Ba6NiZn2 [C2/m, #12] by ML-r²SCAN+rVV10 => Drude plasma frequency 2.0 eV
Mg2Ni2Sb2Sr [R-3m, #166] by ML-DFT-r2SCAN => Drude plasma frequency 3.4 eV
Au6Cu2Ge [C2/m, #12] by ML-DFT-r2SCAN => Drude plasma frequency 6.2 eV
Ag2CuSr [P21/m, #11] by ML-DFT-r2SCAN => Drude plasma frequency 4.8 eV
Au2HfRu [Cm, #8] by ML-DFT-r2SCAN => Drude plasma frequency 3.2 eV
GeNb2Zr [P-42m, #111] by ML-DFT-r2SCAN => Drude plasma frequency 3.5 eV
Co4ZrSb5 [P-4] by ML-r²SCAN+rVV10 => Drude plasma frequency 2.3 eV
AuCuGa2Zr2 [P3m1, #156] by ML-DFT-r2SCAN => Drude plasma frequency 2.0 eV
Cl6CsEu2 [P6/mmm, #191] by ML-r²SCAN+rVV10 => Drude plasma frequency 0.4 eV
CoFeNi [Imm2, #44] by ML-DFT-r2SCAN => Drude plasma frequency 6.7 eV
La4Hf8Mn3Zn3Ru6 [Pmmm] by ML-DFT-r2SCAN => Drude plasma frequency 2.3 eV
As2La4Pb [I-42d, #122] by ML-DFT-r2SCAN => Drude plasma frequency 1.6 eV
N3RuSr3 [P63/m, #176] by ML-DFT-r2SCAN => Drude plasma frequency 0.9 eV
Ag6As2Mn [P4/mmm, #123] by ML-DFT-r2SCAN => Drude plasma frequency 4.5 eV
Co18Fe3Hf4MnZn6 [P-6m2, #187] by ML-DFT-r2SCAN => Drude plasma frequency 2.9 eV
SnTa4 [C2/m, #12] by ML-DFT-r2SCAN => Drude plasma frequency 2.9 eV
Al7Ca14Pd16SrY [R-3m, #166] by ML-DFT-r2SCAN => Drude plasma frequency 3.0 eV
SeY [Pnma, #62] by ML-DFT-r2SCAN => Drude plasma frequency 2.5 eV
Cu4Ga2HfRu5Sr [P3m1, #156] by ML-r²SCAN, from the Fermi surface => directionally averaged Drude plasma energy 3.0 eV
Hf3TlZn3 [Imm2, #44] by ML-DFT-r2SCAN => Drude plasma frequency 3.4 eV
Sr2Rh3CuGa4 [P-4m2] by ML-DFT-r2SCAN => Drude plasma frequency 4.2 eV
Al2IrPd4Sr2 [P-3m1, #164] by ML-DFT-r2SCAN => Drude plasma frequency 3.8 eV
Ba3RuO5 [C2/m] by ML-DFT-r2SCAN => Drude plasma frequency 1.0 eV
Ca2Zn4In3Ga [P-4m2] by ML-DFT-r2SCAN => Drude plasma frequency 6.0 eV
AlB2-type Al2Th by ML-DFT-r2SCAN => Drude plasma frequency 2.2 eV
ScRu [Fd-3m] by ML-DFT-r2SCAN => Drude plasma frequency 6.2 eV
InNi2Sr2 [Immm, #71] by ML-DFT-r2SCAN => Drude plasma frequency 3.6 eV
HfZrVTe2 [I4mm] by ML-DFT-r2SCAN => Drude plasma frequency 2.8 eV
TmAl3Zn2NiIr4 [P-62m] by ML-DFT-r2SCAN => Drude plasma frequency 4.0 eV
IrNb3Rh2 [P4/mmm, #123] by ML-DFT-r2SCAN => Drude plasma frequency 7.2 eV
Al4C4Ti [P-3m1, #164] by ML-DFT-r2SCAN => Drude plasma frequency 1.8 eV
Hf3Ti4CoSn [P41] by ML-DFT-r2SCAN => Drude plasma frequency 1.7 eV